Values estimated by a neural network for known or invented materials (not first-principles results):

[ML-r²SCAN+rVV10 with HSE06 band edges] orthorhombic InBiBa2Te5 in Cmc2_1, antisite bismuth on the barium sublattice, growth conditions most conducive to defect formation (remark: further charges may be stable): formation energy ΔEf with the Fermi level at the center of the bandgap = 0.29 eV
[ML-r²SCAN+rVV10 with HSE06 band edges] cubic lead(II) sulfide (PbS) in Fm-3m, antimony on the sulfur site, growth conditions most conducive to defect formation (remark: further charges may be stable): formation energy ΔEf with the Fermi level at the center of the bandgap = 0.66 eV